Machine-learning estimates, not calculations

Task: estimate the ML-HSE06 result for the Te-on-O substitution as a nearest neighbour of an extra Co atom between lattice sites in wurtzite ZnO.
Answer: complex binding energy, Te_O(0) + Co_i(+1) → Te_O–Co_i(+1) 0.16 eV

Q: What does ML-predicted HSE06 give for Li at an interstitial site in the first coordination shell of the Li interstitial in wurtzite GaN?
A: The pair binding energy for a Fermi level at the conduction band's bottom is -0.29 eV.

Task: estimate the ML-HSE06 result for P at an Al site paired with a Mn atom at an interstitial site in wurtzite AlN in P63mc.
Answer: binding energy for E_F pinned at the valence band's top -2.49 eV

Task: estimate the ML-estimated HSE06 result for Hf on Zn's site next to Li on Zn's site in crystalline InGaZnO4, with Ga and Zn ordered in rows.
Answer: binding energy evaluated at the conduction band's bottom 0.9 eV

Task: estimate the ML-predicted HSE06 result for Cl at an O site paired with a C interstitial in cuprite Cu2O.
Answer: fixed-charge binding energy for Cl_O(+1) + C_i(0) → Cl_O–C_i(+1) 0.37 eV

Q: What does estimated HSE06 give for the C_O-Li_Hf complex in polar orthorhombic HfO2?
A: The neutral complex dissociation energy is 7.87 eV.

Q: What does ML-HSE06 give for a single Sn atom replacing Ca as a nearest neighbour of the H_i defect in fluorite CaF2?
A: The binding energy of the pair in charge state -3 is -0.11 eV.

Task: estimate the ML-HSE06 result for a carbon atom occupying a nitrogen site next to yttrium on the silicon site in β-Si3N4.
Answer: Fermi-level-dependent binding energy at the valence band's top 1.35 eV

Q: What does ML-predicted HSE06 give for Si on Al's site next to interstitial Na in θ-Al2O3?
A: The binding energy (attraction positive) for Si_Al(-1) + Na_i(+1) → Si_Al–Na_i(0) is 1.37 eV.

Task: estimate the estimated HSE06 result for the Sb_Ge substitutional defect as a nearest neighbour of K substituting for Ge in rutile GeO2.
Answer: charge-neutral pair binding energy 3.45 eV

Q: What does ML-HSE06 give for the 1NN complex of Cu on the B sublattice with a single Ge atom replacing B in cubic BN?
A: The pair binding energy at total charge +1 is 0.31 eV.

Q: What does ML-predicted HSE06 give for the nearest-neighbour pair of the Pd_Si substitutional defect and Mo substituting for C in 4H-SiC?
A: The binding energy of the complex formed via Mo_C(0) + Pd_Si(-1) → Mo_C–Pd_Si(-1) is 1.93 eV.

Q: What does surrogate HSE06 give for P at an In site next to interstitial C in cubic InP in F-43m?
A: The association energy for P_In(+2) + C_i(0) → P_In–C_i(+2) is 1.44 eV.

Q: What does surrogate HSE06 give for a complex of lithium substituting for tin and nitrogen substituting for oxygen in litharge-type SnO?
A: The binding energy (positive if they attract) (Fermi level at mid-gap) is -0.2 eV.

Q: What does ML-estimated HSE06 give for the Y_Ga substitutional defect next to Y occupying one Ga site in zinc-blende GaAs in F-43m?
A: The binding energy (attraction positive) for Y_Ga(0) + Y_Ga(0) → Y_Ga–Y_Ga(0) is -0.1 eV.

Task: estimate the ML-estimated HSE06 result for molybdenum replacing an indium atom paired with an extra, interstitial chlorine atom in In0.5Ga0.5As, with In and Ga in alternate (001) planes (the real alloy is mostly random).
Answer: energy released by the reaction Mo_In(+1) + Cl_i(+1) → Mo_In–Cl_i(+2) 0.24 eV

Q: What does ML-predicted HSE06 give for substitutional As on the O site directly beside substitutional Ge on the Y site in cubic Y2O3 in Ia-3?
A: The fixed-charge binding energy (q = +2) is 1.63 eV.

Q: What does ML-predicted HSE06 give for carbon substituting for sulfur paired with indium in place of one molybdenum atom in bulk 2H-MoS2?
A: The binding energy of the neutral pair is 0.46 eV.

Q: What does surrogate HSE06 give for a complex of Be substituting for Ga and one Sc atom in place of a host Ga atom at nearest-neighbour separation in beta-Ga2O3 in C2/m?
A: The binding energy evaluated at mid-gap is 0.11 eV.

Q: What does surrogate HSE06 hybrid DFT give for interstitial N next to interstitial vanadium (V, which isn't a vacancy) in HfSiO4 in I41/amd?
A: The binding energy (positive if they attract) (N_i(-1) + vanadium_i(+1) → N_i–vanadium_i(0)) is 2.22 eV.

Task: estimate the ML-HSE06 result for the C_Sr-W_Sr complex in tetragonal SrTiO3 in I4/mcm.
Answer: binding energy (positive if they attract) (C_Sr(-2) + W_Sr(0) → C_Sr–W_Sr(-2)) 1.16 eV

Task: estimate the surrogate HSE06 result for an extra, interstitial copper atom next to a N_i interstitial in diamond.
Answer: binding energy with the Fermi level at the valence band's top 0.25 eV

Q: What does ML-predicted HSE06 give for a complex of an extra, interstitial F atom and a Li interstitial in baddeleyite (ZrO2)?
A: The complex binding energy with E_F at the conduction band's bottom is 0.4 eV.

Task: estimate the ML-HSE06 result for one Y atom in place of a host Hf atom as a nearest neighbour of Be occupying one Hf site in HfZrO4 in Pc (an ordered alloy).
Answer: energy released by the reaction Be_Hf(+1) + Y_Hf(0) → Be_Hf–Y_Hf(+1) 1.33 eV

Task: estimate the ML-estimated HSE06 result for a complex of a S atom occupying an O site and Ta substituting for Sn in rutile SnO2.
Answer: pair binding energy (S_O(+4) + Ta_Sn(+1) → S_O–Ta_Sn(+5)) -0.89 eV

Task: estimate the surrogate HSE06 result for an interstitial O atom directly beside the Cl interstitial in Si2N2O in Cmc21.
Answer: binding energy associated with Cl_i(-1) + O_i(-2) → Cl_i–O_i(-3) -0.31 eV

Q: What does ML-predicted HSE06 give for a single N interstitial directly beside one Ga atom in place of a host Si atom in c-Si?
A: The binding energy evaluated at mid-gap is 0.86 eV.

Task: estimate the ML-estimated HSE06 result for the first-neighbour pair formed by a single H interstitial and interstitial Ni in ceria (CeO2).
Answer: fixed-charge binding energy for H_i(+1) + Ni_i(+2) → H_i–Ni_i(+3) 0.07 eV

Q: What does ML-predicted HSE06 give for a complex of an I_O substitution and a Cu atom at an interstitial site in quartz (SiO2) in P3221?
A: The binding energy (positive if they attract) (I_O(+1) + Cu_i(-1) → I_O–Cu_i(0)) is 2.54 eV.

Task: estimate the ML-HSE06 result for the Nb_Al-S_As complex in zinc-blende AlAs.
Answer: neutral-state association energy 0.9 eV

Q: What does surrogate HSE06 give for Re on In's site next to Sn on In's site in bixbyite In2O3?
A: The energy released by the reaction Re_In(+4) + Sn_In(+1) → Re_In–Sn_In(+5) is -1.37 eV.

Task: estimate the ML-hybrid DFT (HSE06) result for interstitial vanadium neighboring interstitial nitrogen in zinc blende gallium phosphide.
Answer: pairing energy (positive means attraction) for (N$_{\mathrm{i}}$–vanadium$_{\mathrm{i}}$)$^{2+}$ formed from N$_{\mathrm{i}}^{0}$ + vanadium$_{\mathrm{i}}^{2+}$ 1.08 eV